Learned estimates of DFT results:

When non-crystalline Ga0.76Y0.18Mg0.06O1.47 is calculated with ML-DFT (r2SCAN) (remark: a learned potential made the glass), the ΔE_form is -2.52 eV atom⁻¹. We ran ML-r²SCAN+D3 on amorphous As16Si8Te53Se23 (remark: a learned potential made the glass) and found that its ΔE_form is 0.01 eV atom⁻¹. We ran ML-r²SCAN+D3 on amorphous As55Ga11S27Se7 (remark: a learned potential made the glass) and found that its ΔE_form is -0.12 eV atom⁻¹. When non-crystalline As29Ga12S29Sb30 is calculated with ML-r²SCAN+D3 (remark: a learned potential made the glass), the ΔE_form is -0.17 eV atom⁻¹. We ran ML-DFT (r2SCAN) on non-crystalline Si0.58Al0.42OxNy (N/(N+O) = 0.28) (remark: a learned potential made the glass) and found that its ΔE_form is -2.39 eV atom⁻¹. We ran ML-DFT (r2SCAN) on non-crystalline Si0.59Sr0.28Al0.13OxNy (N/(N+O) = 0.06) (remark: a learned potential made the glass) and found that its ΔE_form is -2.96 eV atom⁻¹. When non-crystalline Sc0.45Al0.34Si0.21O1.605 is calculated with ML-DFT (r2SCAN) (remark: a learned potential made the glass), the ΔE_form is -3.32 eV atom⁻¹. When non-crystalline Ta0.91Sc0.09OxNy (N/(N+O) = 0.22) is calculated with ML-DFT (r2SCAN) (remark: a learned potential made the glass), the ΔE_form is -2.41 eV atom⁻¹. When non-crystalline Si0.9Al0.1OxNy (N/(N+O) = 0.19) is calculated with ML-DFT (r2SCAN) (remark: a learned potential made the glass), the ΔE_form is -2.50 eV atom⁻¹. We ran ML-DFT (r2SCAN) on amorphous Y48S44Ti8 oxynitride with 15% N (remark: a learned potential made the glass) and found that its ΔE_form is -2.77 eV atom⁻¹. We ran ML-r²SCAN+D3 on non-crystalline As11Ga7Ge34Se41Te7 (remark: a learned potential made the glass) and found that its ΔE_form is -0.14 eV atom⁻¹. When non-crystalline Si0.42Ti0.4Y0.18O1.91 is calculated with ML-DFT (r2SCAN) (remark: a learned potential made the glass), the ΔE_form is -3.11 eV atom⁻¹. When non-crystalline Si0.73Y0.15Al0.12O1.865 is calculated with ML-DFT (r2SCAN) (remark: a learned potential made the glass), the ΔE_form is -3.06 eV atom⁻¹. When non-crystalline As7Se80Si13 is calculated with ML-r²SCAN+D3 (remark: a learned potential made the glass), the ΔE_form is -0.12 eV atom⁻¹. When non-crystalline As31Ge24Se25Si14Te6 is calculated with ML-r²SCAN+D3 (remark: a learned potential made the glass), the ΔE_form is -0.03 eV atom⁻¹. When non-crystalline Al0.62Si0.38OxNy (N/(N+O) = 0.14) is calculated with ML-DFT (r2SCAN) (remark: a learned potential made the glass), the ΔE_form is -2.73 eV atom⁻¹.